These calculated values have been blurred a little, so none is exact

Q: What does approximate HSE06 give for the Lu–Sn complex (Lu_Hf–Sn_Hf) in monoclinic HfO2?
A: The (+/0) donor level above the valence band is 0.68 eV.